Approximate values from a learned model for known or invented materials (not first-principles results)

CsLaGeSe4 (space group P21), (101) surface by ML-r2SCAN+rVV10 → ionization potential 4.88 eV
Zn2Ti3Se8 (space group P213), (100) surface by ML-r2SCAN+rVV10 → ionization potential 5.88 eV
ordered Hf₀.₅Zr₀.₅I₄ (110) surface (space group C2) by ML-DFT-r2SCAN → ionization potential 6.57 eV
GeSe₂Y (100) surface (space group P1̄) by ML-DFT-r2SCAN → ionization potential 5.16 eV
AsGe₄N₂O₉Sc (110) surface (space group Cmc2₁) by ML-DFT-r2SCAN → ionization potential 6.90 eV
NdAlO3 (space group Pnma), (121) surface by ML-DFT-PBEsol (remark: 4f levels left out) → ionization potential 6.50 eV
MgO₂S₂Sb₂ (201) surface (space group Pnma) by ML-DFT-r2SCAN → ionization potential 5.37 eV
Sb2Te2S (space group R3m), (11-20) surface by ML-DFT-r2SCAN → ionization potential 5.05 eV
Bi2SeF4 (space group R-3m), (10-17) surface by ML-r2SCAN+rVV10 → ionization potential 5.89 eV
Al₂GaS₅Tl (010) surface (space group Pna2₁) by ML-DFT-r2SCAN → ionization potential 6.27 eV
KNbO₉Si₃ (112̄2) surface (space group P6̄c2) by ML-DFT-r2SCAN → ionization potential 6.12 eV
ordered Na₃.₅K₃.₅O₈ (001) surface (space group Cmcm) by ML-r2SCAN+U → ionization potential 2.58 eV
Ca₃STe₂ (131) surface (space group C2/c) by ML-r2SCAN+rVV10 → ionization potential 4.81 eV
B₃KO₅ (100) surface (space group Pnma) by ML-r2SCAN+rVV10 → ionization potential 5.99 eV
LuO₃Rh (112̄0) surface (space group R3c) by ML-DFT-r2SCAN → ionization potential 5.11 eV
BaBi₂Te₄ (101) surface (space group Pnma) by ML-r2SCAN+rVV10 → ionization potential 5.08 eV